ML-r²SCAN+rVV10 gives amorphous Bi74Nb26 oxide (remark: a learned potential made the glass) a formation energy per atom (E_form) of -1.84 eV/atom.
ML-r²SCAN+rVV10 predicts that Ba15Sc6In4O30 (space group I4/mmm) has an average electron effective mass of 0.63 m₀.
ML-r²SCAN with hybrid band edges gives amorphous Ba0.6Sc0.4O1.2/1L WSe2 (remark: a learned potential made the glass; this method failed a lab check) a CBO (Ba0.6Sc0.4O1.2 − WSe2) of 2.86 eV.
ML-r²SCAN predicts that the (10-1) surface of LaWO4Br (space group P-1) has a specific surface energy of 0.38 J m⁻².